Estimates, from a fitted model

Table. ML-estimated band-gap energy [eV].
Ag3.18Ca6Mo3.82S16: 1.58
Na2HgTe2: 1.35
Nd4Ge2S3Te7: 0.86
K2VCsS4: 2.30
Lu6Zn4SeS12: 2.82
IrSn0.64Se1.36 [Pa-3]: 0.96
RbEuCl3: 3.05
Tb4GaYS9: 2.50
Ba3Si5Ag6O16: 3.27
Ta0.07Ti0.93S2: 0.67
Rb3Sm2Cl9: 5.90
Ga0.04Bi0.96S: 0.66
Ag5GeS4: 1.50
Be(SbO3)2: 3.84
Rb0.02Sn0.98S: 1.17
SmLuO3 [Pnma]: 5.52
LiSrN [Fm-3m]: 1.46
VCu2.7Ag0.3S4: 1.35
MnSi2: 0.62
BaScAgS3: 2.24
Cs2SnBr4.48Cl1.52: 3.27
SrLi2Si0.96Ge0.04S4: 4.24
CaTaS2N: 1.44
BaGa2Te4: 1.41